Machine-learning estimates, not calculations

ML-r²SCAN+rVV10 gives P31c Si3N4(10-10) on F-43m BeTe(110) a work of separation of 1.85 J/m². ML-r²SCAN+rVV10 gives Pm3̄m ZrRu(110) with a Pm3̄m ZrRh₃(100) overlayer a work of separation of 4.59 J/m². ML-r²SCAN+rVV10 predicts that In(101)/Sc-ended ScB₂(0001) (aluminium diboride structure) (remark: this method has passed no lab check, and failed one on pairs that react) has a work of separation of 2.34 J/m². ML-r²SCAN+rVV10 predicts that Fm3̄m Ag(111) with a P6/mmm YbSi₂(101̄1) overlayer has a work of separation of 1.71 J/m². ML-r²SCAN+rVV10 predicts that P2₁/c Pt₅Se₄(001) with a P6̄m2 ZrTe(101̄0) overlayer has a work of separation of 0.69 J/m². ML-r²SCAN+rVV10 predicts that Pnma BaCu₂S₂(001) with a R3̄m CaGa₂As₂(101̄4) overlayer has a work of separation of 1.38 J/m². ML-r²SCAN+rVV10 predicts that Tl(0001) on B-ended NbB2(0001) (aluminium diboride structure) (remark: this method has passed no lab check, and failed one on pairs that react) has a work of separation of 1.52 J/m². ML-r²SCAN+rVV10 gives I4̄2d CuBS₂(101) with a Fm3̄m LaTe(100) overlayer (remark: this method failed a lab check: work of separation) a work of separation of 1.3 J/m². ML-r²SCAN+rVV10 predicts that Pm-3m LaMg(110) on Pm-3m CoAl(100) has a work of separation of 3.94 J/m². ML-r²SCAN+rVV10 predicts that Fm3̄m RbI(110) with an I4/mcm V₅Si₃(101) overlayer (remark: this method failed a lab check: work of separation) has a work of separation of 0.64 J/m². ML-r²SCAN+rVV10 predicts that CuZn(110)/Sn-ended CaSnO₃(010) (orthorhombic perovskite structure) (remark: this method failed a lab check: a work of adhesion's change between two substrates) has a work of separation of 1.52 J/m². ML-r²SCAN+rVV10 predicts that P3̄m1 ThCu₂P₂(0001) with a P6/mmm MgB₂(0001) overlayer (remark: this method failed a lab check: work of separation) has a work of separation of 2.07 J/m². ML-r²SCAN+rVV10 gives P6₃/mmc Zn(101̄0) with an I4/mcm Pt₃Ge(211) overlayer a work of separation of 2.68 J/m². ML-r²SCAN+rVV10 gives Cu(111)/MoSi₂(101) (molybdenum disilicide structure) (remark: this method has passed no lab check, and failed one on pairs that react) a work of separation of 3.49 J/m². ML-r²SCAN+rVV10 predicts that R3̄m CuGaO₂(011̄2) with a P2₁2₁2₁ BaGeO₃(001) overlayer has a work of separation of 1.13 J/m². ML-r²SCAN+rVV10 gives Pm3̄m Pd₃Sn(100) with a Fm3̄m Th(100) overlayer a work of separation of 3.89 J/m². ML-r²SCAN+rVV10 gives P63mc AlN(0001)B on P-3m1 La2O2S(0001) a work of separation of 1.61 J/m². ML-r²SCAN+rVV10 gives P6/mmm SrPd₅(101̄0) with a R3̄m Pt₂Te₃(0001) overlayer a work of separation of 1.72 J/m². ML-r²SCAN+rVV10 gives R3m InSe(0001) with a P6/mmm ScB₂(0001) overlayer (remark: this method failed a lab check: work of separation) a work of separation of 1.94 J/m². ML-r²SCAN+rVV10 predicts that P6/mmm NbAu2(10-10) on Fd-3m SrPd2(100) has a work of separation of 3.36 J/m². ML-r²SCAN+rVV10 gives P6222 TaGe2(10-10) on Pm-3n Mo3Si(110) a work of separation of 4.93 J/m². ML-r²SCAN+rVV10 gives P6₃/mcm Hf₅Al₃N(101̄0) with a Pm3̄m BaMoO₃(110) overlayer a work of separation of 2.39 J/m². ML-r²SCAN+rVV10 gives Pm3̄m YbPd(111) with a Pm3̄m SrHg(111) overlayer a work of separation of 1.81 J/m². ML-r²SCAN+rVV10 predicts that Cmc2₁ Bi₂SiO₅(100) with a Cmce Ga(001) overlayer (remark: this method failed a lab check: work of separation) has a work of separation of 0.86 J/m². ML-r²SCAN+rVV10 predicts that I4̄2d MgGeP₂(100) with a Pnma IrGe(011) overlayer (remark: this method failed a lab check: work of separation) has a work of separation of 1.89 J/m². ML-r²SCAN+rVV10 gives F4̄3m CdSe(111)A with a Fm3̄m Pd(111) overlayer (remark: this method failed a lab check: work of separation) a work of separation of 1.77 J/m². ML-r²SCAN+rVV10 predicts that P2₁/m Ir₄Si₅(101̄) with a P3̄m1 PtSe₂(0001) overlayer has a work of separation of 1.09 J/m². ML-r²SCAN+rVV10 gives P63/mmc PdTe(10-10) on P63/mmc TaS2(0001) a work of separation of 0.37 J/m². ML-r²SCAN+rVV10 predicts that Fm3̄m GeTe(100) with a P6₃/mmc Ti₃SiC₂(0001) overlayer (remark: this method failed a lab check: work of separation) has a work of separation of 3.26 J/m². ML-r²SCAN+rVV10 gives P4̄m2 AlInP₂(112) [zincblende (110)] with a Pm3̄n W(110) overlayer (remark: this method failed a lab check: work of separation) a work of separation of 3.06 J/m². ML-r²SCAN+rVV10 predicts that Pnma SnSe(100) with a P4/mbm YB₄(100) overlayer (remark: this method failed a lab check: work of separation) has a work of separation of 1.19 J/m². ML-r²SCAN+rVV10 gives Pnma BaCO₃(101) with a P4/nmm Bi₂OS₂(001) overlayer a work of separation of 0.33 J/m².